Estimates, from a fitted model

The ML-estimated C44 of F6Se lies near 3.82 GPa.

Input parameters for germanium dichloride (GeCl2): ML-estimated elastic constant C44 = 15 GPa